Estimates for ideal, clean interfaces

ScPd3(110) on top of Zr3Te(100) | ML-r²SCAN+rVV10 | work of separation (WoS) 3.63 J/m2
MgB2(0001) on top of YRh2(111) | ML-r²SCAN+rVV10 | work of separation (WoS) 5.19 J/m2
Sc3InN(110) on top of HfSiS(001) | ML-r²SCAN+rVV10 | work of separation (WoS) 1.37 J/m2
VRh3(100) on top of Pb(110) | ML-r²SCAN+rVV10 | work of separation (WoS) 2.79 J/m2